Estimated by a model fitted to DFT

Calculations on the complex formed by substitutional Te on the O site and vanadium at an interstitial site in quartz (SiO2) (P3_221) with ML-hybrid DFT (HSE06) yield an Eb ((Te_O-vanadium_i)^2+ formed from Te_O^0 + vanadium_i^2+, positive if bound) of 0.76 eV. With ML-hybrid DFT (HSE06), we obtain for the C–N complex (C_Ge–N_O) in hexagonal GeO2 an Eb ((C_Ge-N_O)^4+ formed from C_Ge^+ + N_O^2+ + h⁺, positive if bound) of 2 eV. Calculations on Mn on Hf's site next to N on O's site in monoclinic HfO2 (P21/c) with ML-predicted hybrid DFT (HSE06) yield an Eb ((Mn_Hf-N_O)^5+ formed from Mn_Hf^+ + N_O^4+, positive if bound) of 0.57 eV. Calculations on the C–Ca complex (C_O–Ca_In) in bixbyite In2O3 with surrogate hybrid DFT (HSE06) yield an Eb ((C_O-Ca_In)^+ formed from C_O^2+ + Ca_In^-, positive if bound) of 1.18 eV. Calculations on the C–Zr complex (C_B–Zr_B) in h-BN with estimated hybrid DFT (HSE06) yield an Eb ((C_B-Zr_B)^0 formed from C_B^0 + Zr_B^0, positive if bound) of 1.22 eV. Calculations on the Cl–K complex (Cl_C–K_Si) in 4H-SiC with estimated hybrid DFT (HSE06) yield an Eb ((Cl_C-K_Si)^2- formed from Cl_C^+ + K_Si^3-, positive if bound) of 3.26 eV. Calculations on the B–Li complex (B_Ga–Li_Ga) in β-Ga2O3 with surrogate hybrid DFT (HSE06) yield an Eb ((B_Ga-Li_Ga)^2- formed from B_Ga^0 + Li_Ga^2-, positive if bound) of 0.26 eV. With ML-hybrid DFT (HSE06), we obtain for the As–Cu complex (As_Zn–Cu_i) in cubic ZnS an Eb (EF at midgap, positive if bound) of 0.11 eV. With surrogate hybrid DFT (HSE06), we obtain for the Ba–Mg complex (Ba_Zn–Mg_Zn) in InGaZnO4 (P2/m) (an ordered alloy) an Eb ((Ba_Zn-Mg_Zn)^0 formed from Ba_Zn^0 + Mg_Zn^0, positive if bound) of 0.08 eV. With ML-predicted hybrid DFT (HSE06), we obtain for the As–vacancy complex (As_In–v_P) in InP an Eb ((As_In-v_P)^3+ formed from As_In^2+ + v_P^+, positive if bound) of 0.14 eV. With ML-predicted hybrid DFT (HSE06), we obtain for the vacancy–Li complex (v_B–Li_i) in c-BAs an Eb ((v_B-Li_i)^- formed from v_B^2- + Li_i^+, positive if bound) of 2.08 eV. With estimated hybrid DFT (HSE06), we obtain for the Pd–Fe complex (Pd_Si–Fe_i) in Si an Eb ((Pd_Si-Fe_i)^- formed from Pd_Si^- + Fe_i^0, positive if bound) of 0.88 eV. With ML-predicted hybrid DFT (HSE06), we obtain for B on Al's site next to a vacancy of Al in α-Al2O3 (R-3c) an Eb ((B_Al-v_Al)^2+ formed from B_Al^+ + v_Al^+, positive if bound) of 0.92 eV. With surrogate hybrid DFT (HSE06), we obtain for the In–H complex (In_Ga–H_i) in GaP an Eb ((In_Ga-H_i)^+ formed from In_Ga^0 + H_i^+, positive if bound) of 0.09 eV. Calculations on the complex formed by substitutional Ta on the Ti site and vanadium at an interstitial site in anatase TiO2 (I4_1/amd) with ML-hybrid DFT (HSE06) yield an Eb ((Ta_Ti-vanadium_i)^3+ formed from Ta_Ti^+ + vanadium_i^2+, positive if bound) of -0.21 eV. With ML-predicted hybrid DFT (HSE06), we obtain for the complex formed by substitutional Si on the As site and vanadium at an interstitial site in CuAu-I ordered In0.5Ga0.5As (an ordered alloy) an Eb (EF at midgap, positive if bound) of 0.91 eV. Calculations on the O–Ni complex (O_F–Ni_i) in fluorite CaF2 with estimated hybrid DFT (HSE06) yield an Eb ((O_F-Ni_i)^- formed from O_F^- + Ni_i^0, positive if bound) of 0.57 eV. With estimated hybrid DFT (HSE06), we obtain for N on O's site next to interstitial Co in wurtzite ZnO (P63mc) an Eb ((N_O-Co_i)^0 formed from N_O^- + Co_i^+, positive if bound) of 0.84 eV. Calculations on the Zr–Li complex (Zr_Sc–Li_i) in cubic Sc2O3 (Ia-3) with ML-hybrid DFT (HSE06) yield an Eb (neutral pair from neutral constituents, positive if bound) of 0.93 eV. With surrogate hybrid DFT (HSE06), we obtain for the Ca–Li complex (Ca_Ce–Li_Ce) in ceria (CeO2) (Fm-3m) an Eb (neutral pair from neutral constituents, positive if bound) of 1.24 eV. With estimated hybrid DFT (HSE06), we obtain for Fe on Al's site next to interstitial Co in wurtzite AlN (P63mc) an Eb ((Fe_Al-Co_i)^2- formed from Fe_Al^- + Co_i^-, positive if bound) of 0.6 eV. With estimated hybrid DFT (HSE06), we obtain for F on As's site next to interstitial Fe in zinc-blende AlAs (F-43m) an Eb ((F_As-Fe_i)^+ formed from F_As^0 + Fe_i^+, positive if bound) of 0.89 eV. Calculations on the Zr–N complex (Zr_O–N_i) in ordered Hf0.5Zr0.5O2 (Pc) (an ordered alloy) with ML-estimated hybrid DFT (HSE06) yield an Eb ((Zr_O-N_i)^7+ formed from Zr_O^6+ + N_i^+, positive if bound) of 0.26 eV. With estimated hybrid DFT (HSE06), we obtain for a vacancy of N next to interstitial Cu in wurtzite GaN (P63mc) an Eb (neutral pair from neutral constituents, positive if bound) of 2.31 eV.